These calculated values have been blurred a little, so none is exact

- monoclinic HfO2 (P21/c), Zr on Hf's site next to interstitial Cu: approximate hybrid DFT (HSE06) (+2/+1) level relative to the valence band maximum 2.87 eV